Estimates, from a fitted model

Columns: ML-estimated lattice constant [Å]; ML-estimated volume per atom [Å³]; ML-estimated polycrystalline bulk modulus [GPa]
LiP<sub>2</sub>Rh<sub>2</sub> (P4/mbm) is 5.440 14.29 120
Sb<sub>6</sub>TeMo<sub>3</sub> (Im-3m) is 9.96 22.4 110
In<sub>2</sub>Ni<sub>3.05</sub>Se<sub>0.62</sub>S<sub>1.02</sub>O<sub>0.3</sub> (R-3m) is 5.637 15.86 90
Ce3Cu4Si1.5Ge4.5 (I4/mmm) is 4.261 18.48 90
PbSe<sub>0.74</sub>S<sub>0.26</sub> (Fm-3m) is 6.130 28.0 52
EuIr<sub>4</sub>P<sub>11</sub>Sn (Im-3) is 8.43 16.69 160
Pt<sub>0.41</sub>Rh<sub>0.59</sub> (Fm-3m) is 4.276 14.33 270
PbFe<sub>5</sub>Sr<sub>5</sub> (P-6m2) is 7.96 29.3 30
europium(II) molybdate (I4<sub>1</sub>/amd) is 6.84 14.39 90
Mg<sub>29</sub>La<sub>3</sub>Si<sub>4</sub>B<sub>10</sub> (P4/nmm) is 10.37 18.78 63
KPb2Si2O6F (P63/mmc) is 7.36 15.51 55
Ba2NiSO6 (Fm-3m) is 6.88 13.66 90
Tb<sub>3</sub>S<sub>4</sub>O<sub>12</sub>F (P6<sub>3</sub>mc) is 10.06 15.05 53
titanium(IV) nitride (I-43d) is 6.78 9.27 250
Cr<sub>0.79</sub>Ga<sub>1.21</sub>O<sub>3</sub> (R-3c) is 5.166 9.77 220
TbZn11 (I41/amd) is 9.75 15.78 90
Mo<sub>2</sub>CsO<sub>6</sub> (Fd-3m) is 10.12 16.76 54
Mn<sub>16</sub>Mg<sub>6</sub>Si<sub>7</sub> (Fm-3m) is 7.83 14.07 110
Mn<sub>2.5</sub>Co<sub>0.5</sub>Si (Pm-3n) is 5.831 11.79 150
Ni5C4 (P63/mmc) is 4.221 9.04 200
yttrium zirconate (Fm-3m) is 9.67 13.08 170
CoAl<sub>3</sub>Dy<sub>10</sub> (P6<sub>3</sub>/mmc) is 9.16 26.4 53
RbMnCl<sub>0.01</sub>Br<sub>2.99</sub> (P6<sub>3</sub>/mmc) is 7.61 31.4 16
BeNa<sub>4</sub>As<sub>2</sub> (R-3m) is 5.022 25.2 25